Pb2PdO4 (space group Pbam) by ML-r2SCANh → ε_s 17.2
Ca2ZrS4 (space group R3) by ML-r2SCAN and r2SCAN+rVV10 → ε_s 18.7
KZrCoGe2S7 (space group P21/m) by ML-r2SCAN and r2SCAN+rVV10 → ε_s 11.2
CaY2HfSe6 (space group Cmcm) by ML-r2SCAN meta-GGA → ε_s 18.4
Zn(SeH)2·H2Se (space group P1) by ML-r2SCAN meta-GGA → ε_s 5.95
CaYAuCoO6 (space group Pc) by ML-r2SCAN+U and HSE06 → ε_s 19.2
Ag2Al2Te3Se (space group C2) by ML-r2SCAN and r2SCAN+rVV10 → ε_s 9.2
K3Ca2Pa3As10 (space group I212121) by ML-r2SCAN meta-GGA → ε_s 17.5
PrNiSbO6 (space group P312) by ML-r2SCANh → ε_s 13.8
FeIn2O4 (space group I41/amd) by ML-r2SCAN+U and HSE06 → ε_s 11.5
lead bromapatite (Pb5(PO4)3Br) by ML-r2SCAN meta-GGA → ε_s 29.1
KLiReH9 (space group Pnma) by ML-r2SCAN meta-GGA → ε_s 7.3
Na3Sr2PaO6 (space group C2/m) by ML-HSE06 hybrid DFT → ε_s 12.8
ordered Ca0.5Sr0.5O (space group Pmmn) by ML-r2SCAN meta-GGA → ε_s 18.6
NdBiO2Br2 (space group P4mm) by ML-r2SCAN meta-GGA → ε_s 27.8
Y3CuO5 (space group Aem2) by ML-r2SCAN and r2SCAN+rVV10 → ε_s 14.4
Li3Co2GaO6 (space group C2/m) by ML-r2SCAN+U, with HSE06's ε∞ → ε_s 12.1
CrMgF6 (space group R-3) by ML-r2SCAN+U and HSE06 → ε_s 5.82
H4Ni2Si3O10 (space group C2/c) by ML-r2SCAN+U, with HSE06's ε∞ → ε_s 5.63
K2Ta7TiAg21Se31 (space group P-43m) by ML-r2SCAN and r2SCAN+rVV10 → ε_s 5.68
Co2Si3Se3 (space group R-3) by ML-r2SCAN and r2SCAN+rVV10 → ε_s 20.6
Al2Mo3O12 (space group Immm) by ML-r2SCAN+U, with HSE06's ε∞ → ε_s 6.6
C18H18OSi (space group P21) by ML-r2SCAN meta-GGA → ε_s 3.62
CoCuNi3PRhO9 (space group P-1) by ML-r2SCAN+U and HSE06 → ε_s 9.7